Estimated by a model fitted to DFT

HfO2 (space group Pca21), substitutional Li on the Hf sublattice paired with S on the O site by estimated HSE06 => binding energy (attraction positive) for Li_Hf(-1) + S_O(+4) → Li_Hf–S_O(+3) 5.3 eV